Approximate values from a learned model:

the amorphous Al₀.₅Si₀.₅O₁.₅N₀.₁₇/single-layer WSe₂ insulator-semiconductor interface was studied in ML-r2SCAN with hybrid band edges (remark: a learned potential made the glass; this method failed a lab check), where its electron barrier height equals 1.7 eV.

Within ML-r2SCAN with hybrid band edges, the amorphous Hf₀.₇Ta₀.₃O₂.₁₅/GaSb insulator-semiconductor interface (remark: a learned potential made the glass; this method failed a lab check) is found to have an electron barrier height of 1.9 eV.

Within ML-r2SCAN with hybrid band edges, the amorphous Ti₀.₈Si₀.₂O₁.₇₁N₀.₁₉/4H-SiC insulator-semiconductor interface (remark: a learned potential made the glass; this method failed a lab check) is found to have an electron barrier height of -0.2 eV.

the amorphous Si₀.₈Ga₀.₂O₁.₉/single-layer MoS₂ insulator-semiconductor interface was studied in ML-r2SCAN with hybrid band edges (remark: a learned potential made the glass; this method failed a lab check), where its electron barrier height equals 2.2 eV.

the amorphous Zn₀.₈Zr₀.₂O₁.₂/GaN insulator-semiconductor interface was studied in ML-r2SCAN with hybrid band edges (remark: a learned potential made the glass; this method failed a lab check), where its electron barrier height equals 0.0 eV.

Within ML-r2SCAN with hybrid band edges, amorphous Ti0.8Al0.2O1.9 on monolayer WS2 (remark: a learned potential made the glass; this method failed a lab check) is found to have an electron barrier height of 0.2 eV.

Within ML-r2SCAN with hybrid band edges, the amorphous Al₀.₈Ti₀.₂O₁.₆/Si insulator-semiconductor interface (remark: a learned potential made the glass; this method failed a lab check) is found to have an electron barrier height of 0.9 eV.

amorphous Al0.7Nb0.3O1.8 on 4H-SiC was studied in ML-r2SCAN with hybrid band edges (remark: a learned potential made the glass; this method failed a lab check), where its electron barrier height equals 0.3 eV.

Within ML-r2SCAN with hybrid band edges, the amorphous Ga₀.₆Hf₀.₄O₁.₇/4H-SiC insulator-semiconductor interface (remark: a learned potential made the glass; this method failed a lab check) is found to have an electron barrier height of -0.1 eV.

the amorphous Al₀.₉Tb₀.₁O₁.₅/4H-SiC insulator-semiconductor interface was studied in ML-r2SCAN with hybrid band edges (remark: a learned potential made the glass; this method failed a lab check; 4f levels left out), where its electron barrier height equals 1.0 eV.

Within ML-r2SCAN with hybrid band edges, the amorphous Hf₂Y₂O₇/single-layer WSe₂ insulator-semiconductor interface (remark: a learned potential made the glass; this method failed a lab check) is found to have an electron barrier height of 2.3 eV.

amorphous La0.9Y0.1O1.09N0.27 on monolayer WSe2 was studied in ML-r2SCAN with hybrid band edges (remark: a learned potential made the glass; this method failed a lab check), where its electron barrier height equals 2.3 eV.

Within ML-r2SCAN with hybrid band edges, the amorphous Ta₂Te₅/InP insulator-semiconductor interface (remark: a learned potential made the glass; this method failed a lab check) is found to have an electron barrier height of 1.4 eV.

the amorphous Ti₀.₉Sc₀.₁O₁.₉₅/InGaAs₂ insulator-semiconductor interface was studied in ML-r2SCAN with hybrid band edges (remark: a learned potential made the glass; this method failed a lab check), where its electron barrier height equals 1.5 eV.

amorphous Ga2Sn2O7 on monolayer WSe2 was studied in ML-r2SCAN with hybrid band edges (remark: a learned potential made the glass; this method failed a lab check), where its electron barrier height equals -1.6 eV.

Within ML-r2SCAN with hybrid band edges, the amorphous P₂O₅/InGaAs₂ insulator-semiconductor interface (remark: a learned potential made the glass; this method failed a lab check) is found to have an electron barrier height of 4.8 eV.

Within ML-r2SCAN with hybrid band edges, the amorphous SnZrSe₃/4H-SiC insulator-semiconductor interface (remark: a learned potential made the glass; this method failed a lab check) is found to have an electron barrier height of 0.2 eV.

Within ML-r2SCAN with hybrid band edges, the amorphous Ge₀.₇Hf₀.₃O₂/4H-SiC insulator-semiconductor interface (remark: a learned potential made the glass; this method failed a lab check) is found to have an electron barrier height of 0.4 eV.

the amorphous Hf₀.₅Dy₀.₅O₁.₅N₀.₁₇/4H-SiC insulator-semiconductor interface was studied in ML-r2SCAN with hybrid band edges (remark: a learned potential made the glass; this method failed a lab check; 4f levels left out), where its electron barrier height equals 0.3 eV.

Within ML-r2SCAN with hybrid band edges, the amorphous Be₂In₂O₅/single-layer WSe₂ insulator-semiconductor interface (remark: a learned potential made the glass; this method failed a lab check) is found to have an electron barrier height of -0.4 eV.

Within ML-r2SCAN with hybrid band edges, the amorphous SrZrO₃/AlGaAs₂ insulator-semiconductor interface (remark: a learned potential made the glass; this method failed a lab check) is found to have an electron barrier height of 1.1 eV.

Within ML-r2SCAN with hybrid band edges, after melting in r2SCAN, amorphous Hf0.9Sc0.1O1.95 on monolayer WSe2 (remark: this method failed a lab check) is found to have an electron barrier height of 1.6 eV.

the amorphous Al₀.₉P₀.₁O₁.₆/single-layer WSe₂ insulator-semiconductor interface was studied in ML-r2SCAN with hybrid band edges (remark: a learned potential made the glass; this method failed a lab check), where its electron barrier height equals 1.4 eV.

the amorphous SiTiO₄/GaP insulator-semiconductor interface was studied in ML-r2SCAN with hybrid band edges (remark: a learned potential made the glass; this method failed a lab check), where its electron barrier height equals 1.0 eV.

the amorphous SiO₁.₂₂N₀.₅₂/single-layer MoSe₂ insulator-semiconductor interface was studied in ML-r2SCAN with hybrid band edges (remark: a learned potential made the glass; this method failed a lab check), where its electron barrier height equals 2.3 eV.

Within ML-r2SCAN with hybrid band edges, the amorphous Hf₀.₆Si₀.₄O₁.₂₂N₀.₅₂/GaN insulator-semiconductor interface (remark: a learned potential made the glass; this method failed a lab check) is found to have an electron barrier height of 1.9 eV.

Within ML-r2SCAN with hybrid band edges, the amorphous Nb₀.₈Er₀.₂O₂.₃/4H-SiC insulator-semiconductor interface (remark: a learned potential made the glass; this method failed a lab check; 4f levels left out) is found to have an electron barrier height of -0.2 eV.

amorphous Si0.7Cu0.3O1.7 on 4H-SiC was studied in ML-r2SCAN with hybrid band edges (remark: a learned potential made the glass; this method failed a lab check), where its electron barrier height equals 1.7 eV.

Within ML-r2SCAN with hybrid band edges, amorphous Nb0.6Mg0.4O1.4 on Si (remark: a learned potential made the glass; this method failed a lab check) is found to have an electron barrier height of 0.5 eV.

Within ML-r2SCAN with hybrid band edges, after melting in r2SCAN, the amorphous Al₀.₉La₀.₁O₁.₅/single-layer MoSe₂ insulator-semiconductor interface (remark: this method failed a lab check) is found to have an electron barrier height of 2.1 eV.

amorphous Si0.8Ta0.2O2.1 on Si was studied in ML-r2SCAN with hybrid band edges (remark: a learned potential made the glass; this method failed a lab check), where its electron barrier height equals 1.9 eV.

amorphous La2O3 on Ga2AsP was studied in ML-r2SCAN with hybrid band edges (remark: a learned potential made the glass; this method failed a lab check), where its electron barrier height equals 1.5 eV.